A machine-learned model estimated all of the following values to approximate the stated functional; they are not calculations or measurements. Some random noise has been added.

[ML-predicted r2SCAN+rVV10] The film-substrate work of separation (including relaxation, with the impurity remaining on the surface where it is more stable) for the Rh (111)/OsO<sub>2</sub> (101) stack with 8.2 atoms of Mn per square nanometre between the layers (remark: this method has passed no lab check, and failed one on pairs that react) is 4.2 J m-2.
Entry for the Bi (0001)/YB<sub>6</sub> (111) stack with Al at 0.86 monolayer coverage between the layers (remark: this method has passed no lab check, and failed one on pairs that react): ML-predicted r2SCAN+rVV10 impurity-modified work of separation = 0.8 J m-2.
The value we adopt for the ML-predicted r2SCAN+rVV10 relaxed work of separation (impurity left on the energetically preferred surface) of the Cu (111)/AlF<sub>3</sub> (01-12) junction incorporating H at a dose of 8.3e14 cm^-2 (remark: this method failed a lab check: a work of adhesion's change between two substrates) is 0.3 J m-2.
The value we adopt for the ML-predicted r²SCAN relaxed work of separation of Be (0001) bonded to MgF<sub>2</sub> (101) with 7.9 F atoms per square nanometre in between (remark: not checked against measurements) is 0.3 J m-2.
For reference, the ML-predicted r²SCAN relaxed work of separation (cost per unit area of detaching the film, with the impurity on the more favourable face) for NiAl (110) on Mo<sub>2</sub>C (111) with 6.1 Si atoms per square nanometre where the two meet (remark: not checked against measurements) is 2.1 J m-2.
According to ML-predicted r2SCAN+rVV10, the relaxed film-substrate work of separation for Sn (100) deposited over an amount of Cl equivalent to 0.42 ML on Sc-ended ScB<sub>2</sub> (0001) (remark: this method has passed no lab check, and failed one on pairs that react) equals 1.0 J m-2.
[ML-predicted r²SCAN] The work of separation (relaxed separated slabs minus the joined interface, per unit area, with the impurity on its preferred side) for Ti<sub>2</sub>N (110) covered first with Cl at a dose of 1.6e14 cm^-2 and then with NiAl (110) (remark: not checked against measurements) is about 1.4 J m-2.
For the interface between Pd (001) and W-ended W<sub>2</sub>B (001) containing 0.89 ML of N (remark: not checked against measurements), the impurity-modified work of separation expected from ML-predicted r²SCAN is 1.7 J m-2.
At the ML-predicted r²SCAN level, the interfacial work of separation (both surfaces relaxed, impurity retained by the one that binds it more strongly) for Pt (111) in contact with IrO<sub>2</sub> (110) across an interface containing 8.8e14 O atoms per square centimetre (remark: not checked against measurements) is 1.4 J m-2.
ML-predicted r2SCAN+rVV10 puts the relaxed adhesion energy (work per area to split the interface, minimized over which surface keeps the impurity) for Cu (001)/rock salt-type TaN (001) with O impurities at 4.2e14 cm⁻² between film and substrate (remark: this method has passed no lab check, and failed one on pairs that react) at about 1.6 J m-2.
For the work of adhesion (energy per area to part the interface into relaxed surfaces, leaving the impurity where the energy is lower) of an overlayer of Al (111) on MoSi<sub>2</sub> (101) with B at a coverage of 0.83 ML at the buried interface (remark: this method has passed no lab check, and failed one on pairs that react), ML-predicted r2SCAN+rVV10 yields 1.9 J m-2.
Within ML-predicted r2SCAN+rVV10, the relaxed work of separation (impurity left on the energetically preferred surface) for Mo (110)/PtSi (111) with C at a dose of 1.1e15 cm^-2 between film and substrate (remark: this method has passed no lab check, and failed one on pairs that react) comes to 1.3 J m-2.
When RuAl (110)/WB (112) with 1.3e15 C atoms per square centimetre between film and substrate (remark: not checked against measurements) is treated with ML-predicted r²SCAN, the relaxed film-substrate work of separation is 2.7 J m-2.
System: Pd (111) on Hf-ended SrHfO<sub>3</sub> (101) with 6.8e14 Cl atoms per square centimetre trapped beneath the film (remark: not checked against measurements); functional: ML-predicted r²SCAN; relaxed work of adhesion: about 0.7 J m-2.
For Pb (111) deposited over F at 4.0 atoms per nm² on MgO (110) (remark: this method failed a lab check: a work of adhesion's change between two substrates), ML-predicted r2SCAN+rVV10 gives the work of separation (relaxed separated slabs minus the joined interface, per unit area, with the impurity on its preferred side) as 1.90 J m-2.
When a layer of Cu (001) on a substrate of Si<sub>2</sub>N<sub>2</sub>O (010) with H at a dose of 8.7e14 cm^-2 sandwiched between them (remark: not checked against measurements) is treated with ML-predicted r²SCAN, the relaxed work of separation (cost per unit area of detaching the film, with the impurity on the more favourable face) is 1.2 J m-2.
The ML-predicted r2SCAN+rVV10 number for the impurity-modified work of separation of W (110) in contact with ZnO (10-10) across an interface containing 8.0 atoms/nm² of Al (remark: this method failed a lab check: a work of adhesion's change between two substrates) is 2.3 J m-2.
In the case of a film of Cu (111) on YF<sub>3</sub> (010) with 12.7 F atoms per square nanometre at the interface (remark: this method failed a lab check: a work of adhesion's change between two substrates), the relaxed interfacial work of separation from ML-predicted r2SCAN+rVV10 is 0.4 J m-2.
